Surrogate-model predictions

Within surrogate HSE06, the Br–Sn complex (BrN–SnAl) in 2H-AlN is found to have a binding energy (positive if bound) for Br_N[2+] + Sn_Al[+] → (Br_N-Sn_Al)[3+] of -1.39 eV.